1. Ga1 Pt2 Tm1(301) surface in Pnma: ML-r2SCAN WF 4.12 eV
2. Ga5 In3 O12 in Ia$\bar{3}$d, H interstitial: an ML model of the study of a defect (r²SCAN, against HSE06's band edges) (remark: further charges may be stable) defect formation energy at mid-gap under the most favorable growth conditions -0.35 eV
3. Sc2Si2O7 in P41212, (100) surface: ML-r2SCAN valence band maximum below the vacuum level 7.62 eV
4. K3VO3S in P21/m: ML-r²SCANh (remark: without LO-TO splitting) highest phonon wavenumber at q = 0 (without LO–TO splitting) 912 cm^-1
5. AsS2 in P21, N on S's site: ML-HSE06 (remark: further charges may be stable) ε(-/0) − E$_{v}$ 0.87 eV
6. Ba1 N1 Sc2 in P4/mmm: ML-r2SCAN plasma energy ħω_p 2.49 eV
7. Mg1 N2 Zn1(100) surface in Pna2$_{1}$, from the bulk band edges: ML-r2SCAN valence band maximum below the vacuum level 4.46 eV
8. P31c Si3N4(10-10) on Pnma Ca2SiO4(010): ML-r²SCAN+rVV10 with HSE06 band edges ΔE$_{v}$ (Si$_{3}$N$_{4}$ relative to Ca$_{2}$SiO$_{4}$) 1.50 eV
9. GeS in Pnma, (100) surface, from the bulk band edges: ML-r²SCAN+rVV10 valence band maximum below the vacuum level 4.98 eV
10. F-43m AlAs(110) on Pnnm RuSb2(010): ML-r²SCAN+rVV10 (remark: this method failed a lab check) work of separation 0.97 J/m²
11. Ga2 O1 Si1 in I$\bar{4}$2d: ML-r2SCAN (remark: without LO-TO splitting) highest phonon wavenumber at q = 0 (without LO–TO splitting) 485 cm^-1
12. magnesium heptaboride in Imma, Ge incorporated on the B sublattice: an ML model of the study of a defect (r²SCAN, against HSE06's band edges) (remark: further charges may be stable) defect formation energy at mid-gap under the most favorable growth conditions 2.45 eV
13. amorphous Ga$_{0.43}$As$_{0.1}$S$_{0.47}$: an ML model of a learned potential density (d) 3.65 g/cm^3
14. amorphous Ge$_{0.52}$Te$_{0.2}$S$_{0.28}$: ML-r²SCAN+rVV10 (remark: a learned potential made the glass) mass per unit volume 4.57 g/cm^3
15. 2L-Cr$_{3}$Te$_{4}$: ML-r²SCAN+rVV10 (remark: this method failed a lab check) work of separation 0.390 J/m²
16. N2 Sc4 Zr1 in P6$_{3}$/mmc: ML-r2SCAN ΔH$_{f}$ -1.18 eV per atom